Machine-learning estimates, not calculations

Q: What does surrogate HSE06 give for interstitial Cd, q = +2 in diamond?
A: The rate-limiting migration barrier is 3.17 eV.

Q: What does estimated HSE06 give for vacancy-mediated vanadium diffusion on the C sublattice in SiC (space group P6_3mc) (4H, charge state +1)?
A: The migration barrier is 5.25 eV.

Task: estimate the ML-HSE06 result for Na substituting for Si as a nearest neighbour of the Sn-on-Si substitution in alpha-quartz SiO2 (space group P3221).
Answer: complex binding energy with E_F at the conduction band's bottom -1.32 eV

Q: What does ML-estimated HSE06 give for fluorine substituting for oxygen paired with interstitial lithium in monoclinic HfO2?
A: The binding energy at E_F = the host's own trapped hole's level is -0.19 eV.

Task: estimate the ML-estimated HSE06 result for hafnium substituting for gallium paired with yttrium replacing a gallium atom in wurtzite GaN.
Answer: binding energy, neutral complex from neutral partners 0.07 eV

Task: estimate the ML-predicted HSE06 result for the Br_O-V_In complex in bixbyite In2O3 (space group Ia-3).
Answer: fixed-charge binding energy (q = -2) 2.55 eV

Q: What does estimated HSE06 give for lanthanum substituting for titanium paired with oxygen in place of one titanium atom in anatase (TiO2) (remark: shallow levels aren't counted)?
A: The position of the 0/-1 level above the VBM is 1.62 eV.

Q: What does ML-estimated HSE06 give for a single F atom replacing N directly beside the In_B substitutional defect in BN (space group F-43m)?
A: The Fermi-level-dependent binding energy at the valence band's top is 0.95 eV.

Task: estimate the ML-estimated HSE06 result for the Cl-on-O substitution immediately neighbouring Sn at a site normally held by Y in cubic Y2O3 (space group Ia-3) (remark: shallow levels aren't counted).
Answer: distance of the +2/0 level below the conduction band 2.03 eV

Task: estimate the ML-HSE06 result for one Cu atom in an interstitial position as a nearest neighbour of one Si atom in an interstitial position in diamond cubic Si (space group Fd-3m) (remark: shallow levels aren't counted).
Answer: distance of the +2/+1 level below the conduction band 1.02 eV

Q: What does ML-HSE06 give for the Ti_W-V_W pair in 2H-WSe2 (space group P63/mmc) (remark: shallow levels aren't counted)?
A: The (-1/-2) level measured from the valence band maximum is 0.78 eV.

Task: estimate the ML-estimated HSE06 result for As replacing a Zr atom beside Al in place of one Zr atom in monoclinic ZrO2 (remark: shallow levels aren't counted).
Answer: -2/-4 level, VBM-referenced 4.71 eV

Task: estimate the ML-predicted HSE06 result for Be in place of one Ga atom next to a Co atom at an interstitial site in zinc-blende GaAs.
Answer: binding energy when E_F lies at mid-gap 0.48 eV

Task: estimate the surrogate HSE06 result for a single Sn atom replacing Ga directly beside an interstitial Co atom in β-Ga2O3 (space group C2/m) (remark: shallow levels aren't counted).
Answer: transition level for +2/0 relative to the VBM 4.13 eV

Task: estimate the ML-predicted HSE06 result for a nearest-neighbor pair of Re on the Zr site and an As_O substitution in zircon, ZrSiO4.
Answer: E_B (neutral) 2.45 eV

Task: estimate the surrogate HSE06 result for the V_Ge defect next to Te occupying one Ge site in germanium (remark: shallow levels aren't counted).
Answer: energy of the 0/-1 transition below the conduction band bottom 0.52 eV

Q: What does ML-HSE06 give for the nearest-neighbour pair of substitutional Na on the Al site and the N interstitial in wurtzite AlN (remark: shallow levels aren't counted)?
A: The transition level above valence band (+3/+2) is 0.03 eV.

Q: What does estimated HSE06 give for one Al atom in place of a host In atom adjacent to Zn on the Ga sublattice in CuAu-I ordered InGaAs2 (space group P-4m2) (an ordered alloy)?
A: The Fermi-level-dependent binding energy at the conduction band's bottom is -0.01 eV.

Q: What does ML-HSE06 give for Ti in place of one In atom next to a vacancy on the P site in zinc-blende InP?
A: The binding energy at E_F = the conduction band's bottom is 0.46 eV.

Task: estimate the estimated HSE06 result for the nearest-neighbour pair of B occupying one Sn site and B on the Sn sublattice in tetragonal SnO.
Answer: energy gain upon B_Sn(0) + B_Sn(0) → B_Sn–B_Sn(0) 0.9 eV

Q: What does ML-HSE06 give for a complex of an As atom occupying a Hf site and a Sr_Zr substitution in HfZrO4 (space group Pc) (an ordered alloy)?
A: The pair binding energy (As_Hf(+1) + Sr_Zr(0) → As_Hf–Sr_Zr(+1)) is 0.94 eV.

Q: What does ML-predicted HSE06 give for a nearest-neighbor pair of a Li_i interstitial and molybdenum at a tungsten site in tungstenite (WS2) (space group P63/mmc)?
A: The binding energy of the pair in charge state +1 is -0.12 eV.

Task: estimate the estimated HSE06 result for the La_Si-P_Si pair in β-Si3N4 (remark: shallow levels aren't counted).
Answer: ε(+1/0) above the valence band maximum 0.79 eV

Q: What does estimated HSE06 give for the N_i defect next to Nb substituting for Al in alpha-Al2O3 (space group R-3c)?
A: The binding energy (positive if they attract) (Nb_Al(-1) + N_i(-1) → Nb_Al–N_i(-2)) is 0.48 eV.

Task: estimate the estimated HSE06 result for La on Zn's site next to interstitial F in crystalline InGaZnO4, with Ga and Zn ordered in rows.
Answer: complex binding energy for total charge +1 0.59 eV

Task: estimate the estimated HSE06 result for the first-neighbour pair formed by a single Ni interstitial and B on the Mg sublattice in rock-salt MgO.
Answer: binding energy of the -2 complex 2.22 eV

Task: estimate the ML-HSE06 result for Ga on Se's site next to interstitial Fe in zinc-blende ZnSe (remark: shallow levels aren't counted).
Answer: ε(+1/0) above the valence band maximum 1.13 eV

Q: What does surrogate HSE06 give for the Be_La-S_O pair in rhombohedral LaAlO3?
A: The binding energy (positive if they attract) (Be_La(+1) + S_O(+6) → Be_La–S_O(+7)) is 2.87 eV.

Task: estimate the surrogate HSE06 result for a Mn_i interstitial beside interstitial Mn in A-type La2O3.
Answer: neutral binding energy 0.68 eV

Task: estimate the surrogate r2SCAN result for substitutional K on the Ir sublattice diffusing with a Ir vacancy in Ir (fcc).
Answer: hopping barrier for long-range diffusion 2.67 eV

Task: estimate the ML-estimated HSE06 result for interstitial Br, q = -1 in zinc-blende BAs.
Answer: migration barrier 1.59 eV

Q: What does estimated r2SCAN give for Cr migration by the interstitial mechanism in GeO2 (space group P3121) (α-quartz, charge +4)?
A: The kinetic barrier to long-range diffusion is 1.02 eV.